Values estimated by a neural network for known or invented materials (not first-principles results).

[ML-r2SCAN meta-GGA] Hf2ZrO6 (P21/c) (remark: without LO-TO splitting): highest zone-center phonon frequency = 783 cm-1
[ML-r2SCAN meta-GGA] hexagonal AlCNb2 (P6_3/mmc): plasma frequency = 4.7 eV